These calculated values have been blurred a little, so none is exact.

The upper-bound migration barrier for 3D percolation for Ge migration by the interstitial mechanism in GaN (P63mc, wurtzite, charge +4) (remark: In r2SCAN a form with the displaced host atom further from the guest, or the host further rearranged, lies up to 0.5 eV below the lowest compact form), according to approximate r2SCAN, is 1.80 eV.
Approximate dielectric-dependent hybrid with spin–orbit coupling puts the band offset CBM(KNbO3) − CBM(Ba0.5Sr0.5Hf0.75Ti0.25O3) for Ba0.5Sr0.5Hf0.75Ti0.25O3/KNbO3 on Ba0.5Sr0.5Hf0.75Ti0.25O3(001) (remark: this method failed a lab check: barrier for electrons) at about -1.40 eV.
Estimated lowest energy found relative to the nearest-neighbour configuration for defects 3.85 Å apart in charge state +3 for Bi on Si's site next to Te on Si's site in diamond cubic Si (Fd-3m) (approximate r2SCAN): about -0.45 eV.
Note that the approximate r2SCAN+rVV10 with HSE06 band edges band offset CBM(MoS2) − CBM(In2Se3-tet) for the MoS2/In2Se3-tet vdW heterojunction is about -0.23 eV.
